Learned estimates of DFT results for known or invented materials:

When a ZnSe/In0.5Al0.5P heterostructure (substrate: Zn0.4375Mg0.5625S(110)) is calculated with ML-HSE06 + SOC (remark: this method failed a lab check), the valence-band offset (ZnSe minus In0.5Al0.5P) is -0.25 eV.
We ran ML-HSE06 + SOC on a CdTe/Cd0.875Mg0.125Te heterostructure (substrate: ZnTe(110)) (remark: this method failed a lab check) and found that its valence-band offset (CdTe minus Cd0.875Mg0.125Te) is 0.09 eV.
We ran ML-HSE06 + SOC on a MgS0.8125Te0.1875/AlP0.3125Sb0.6875 heterostructure (substrate: GaAs(001)) (remark: this method failed a lab check) and found that its valence-band offset (MgS0.8125Te0.1875 minus AlP0.3125Sb0.6875) is -1.88 eV.
We ran ML-HSE06 + SOC on Zn0.9375Mg0.0625S0.6875Te0.3125/In0.6875Al0.125Ga0.1875P on Si(001) (remark: this method failed a lab check) and found that its valence-band offset (Zn0.9375Mg0.0625S0.6875Te0.3125 minus In0.6875Al0.125Ga0.1875P) is -0.08 eV.